Estimated by a model fitted to DFT

| formula | symmetry | system | functional | remark | result |
|---|---|---|---|---|---|
| θ-Al2O3 | - | O interstitial with B occupying one Al site as its nearest neighbour | ML-predicted HSE06 | - | binding energy of the pair in charge state 0 0.78 eV |
| argutite (GeO2) | - | P_O-Zn_Ge complex | ML-estimated HSE06 | shallow levels aren't counted | transition level above valence band (-2/-3) 3.31 eV |
| AlN | P63mc | vacancy-mediated selenium diffusion, wurtzite, on N's site, paired with a vacancy of N, charge +2 | ML-HSE06 | - | kinetic barrier to long-range diffusion 4.87 eV |
| c-Si | - | complex of a Cl_i interstitial and a Li interstitial | surrogate HSE06 | - | binding energy (attraction positive) for Cl_i(0) + Li_i(+1) + e⁻ → Cl_i–Li_i(0) 0.68 eV |
| hexagonal La2O3 | - | one C atom in place of a host O atom and F at an interstitial site on neighbouring sites | surrogate HSE06 | - | binding energy (positive if they attract) (C_O(+4) + F_i(-1) → C_O–F_i(+3)) 1.69 eV |
| fluorite CaF2 | - | F_i defect immediately neighbouring a single C interstitial | ML-HSE06 | - | energy lowering upon pairing, C_i(0) + F_i(-1) → C_i–F_i(-1) 0.42 eV |
| HfO2 | Pca21 | interstitially diffusing Sc carrying total charge +3, polar orthorhombic | ML-predicted r2SCAN | - | rate-limiting migration barrier 2.49 eV |
| InP | F-43m | O interstitial [-2], zinc-blende | estimated r2SCAN | - | migration barrier 1.84 eV |
| zinc-blende GaAs | - | interstitial Cr atom in the first coordination shell of a single C atom replacing As | ML-predicted HSE06 | shallow levels aren't counted | transition level above valence band (0/-1) 1.34 eV |
| zinc-blende ZnSe | - | nearest-neighbor pair of a K atom at an interstitial site and a vacant Zn site | ML-HSE06 | - | binding energy at E_F = mid-gap 1.37 eV |
| wurtzite BeO | P63mc | N_O substitutional defect paired with Ga on the O sublattice at nearest-neighbour distance | ML-predicted HSE06 | - | defect-pair binding energy for Ga_O(0) + N_O(-1) → Ga_O–N_O(-1) 0.79 eV |
| zinc-blende AlAs | - | complex of Ti replacing an Al atom and a vacancy on the Al site | estimated HSE06 | - | binding energy (positive if they attract) (Ti_Al(+1) + v_Al(0) → Ti_Al–v_Al(+1)) 0.26 eV |
| α-quartz SiO2 | - | Se_O substitution beside Fe in place of one Si atom | ML-estimated HSE06 | shallow levels aren't counted | transition level above valence band (0/-1) 3.63 eV |
| diamond | - | extra, interstitial Li atom paired with interstitial Mn | estimated HSE06 | - | neutral binding energy 3.21 eV |
| monoclinic ZrO2 | - | nearest-neighbor pair of a vacant zirconium site and substitutional gallium on the zirconium sublattice | ML-estimated HSE06 | - | binding energy, neutral complex from neutral partners 1.01 eV |
| Si2N2O | Cmc21 | migration of interstitial Mn, orthorhombic, charge +1 | ML-predicted HSE06 | - | migration barrier 0.36 eV |
| 4H-SiC | - | C_i-Cu_i pair | surrogate HSE06 | - | binding energy (attraction positive) for C_i(-1) + Cu_i(+1) → C_i–Cu_i(0) 1.9 eV |
| germanium | - | Sb_Ge-Na_i complex | ML-estimated HSE06 | - | defect-pair binding energy for Sb_Ge(+1) + Na_i(+1) → Sb_Ge–Na_i(+2) -0.29 eV |
| rhombohedral LaAlO3 | R-3c | single Sn atom replacing Al next to the Fe_i defect | ML-predicted HSE06 | - | binding energy for all-neutral constituents 0.31 eV |
| wurtzite GaN | - | La on the Ga sublattice next to the N vacancy | ML-estimated HSE06 | - | binding energy (positive if they attract) (La_Ga(0) + v_N(-1) → La_Ga–v_N(-1)) 1.39 eV |
| h-BN | P63/mmc | beryllium atom occupying a boron site paired with gallium at a nitrogen site | surrogate HSE06 | shallow levels aren't counted | ε(0/-1) above the valence band maximum 3.63 eV |
| InGaZnO4 | P2/m | Sr_Zn-Zr_In pair, an ordered alloy | surrogate HSE06 | - | pair binding energy for a Fermi level at the valence band's top -0.09 eV |
| cubic Sc2O3 | Ia-3 | Al_Sc-Ge_Sc complex | ML-predicted HSE06 | - | fixed-charge binding energy (q = +2) 0.14 eV |
| bixbyite In2O3 | Ia-3 | N on O's site next to interstitial Be | ML-HSE06 | - | energy gain upon N_O(+4) + Be_i(+2) → N_O–Be_i(+6) -2.4 eV |